# A fitted model's guesses (not simulated directly)

| Formula | Symmetry | Functional | ε_inf |
|---|---|---|---|
| BaAg₂SiTe₃O | P1, No. 1 | ML-hybrid DFT (HSE06) | 6.74 |
| PtSb₂F₈ | P1̄, No. 2 | ML-hybrid DFT (HSE06) | 2.83 |